HfTiAu4 (space group P4/mmm)
functional: ML-r2SCAN
formation energy per atom: -0.51 eV per atom

CoAl(110) on TiO2(101) (rutile structure)
functional: ML-r2SCAN+rVV10
remark: this method failed a lab check
work of separation: 1.59 J/m^2

cubic KMgF3(100) on tetragonal GeO2(110)
functional: ML-r2SCAN+rVV10
remark: this method failed a lab check
work of separation: 0.83 J/m^2

CdMgS (31.25% Cd)/AlGaAs (87.5% Al) heterojunction on InP(001)
functional: ML-HSE06 with spin–orbit coupling
remark: this method failed a lab check
CBO (second layer − the first layer): 0.11 eV